crystal; space group; method; estimated Eg [eV]
Y4NCl5; No. 63; ML-vdW-DF3-opt2; 0.0